Output of a DFT surrogate for known or invented materials (not simulated directly).

ML-r2SCAN+rVV10 run on Hf4Si3GeTe16 (Cmc21) finished: bulk modulus of elasticity = 26 GPa
ML-r2SCAN run on C12H14N8S2 (C2/c) finished: bulk modulus of elasticity = 11 GPa
ML-r2SCAN+U run on Ca2Ti2O5 (Pbam) finished: bulk modulus of elasticity = 141 GPa
ML-r2SCAN run on LaSbSi (Cmcm) finished: bulk modulus of elasticity = 64 GPa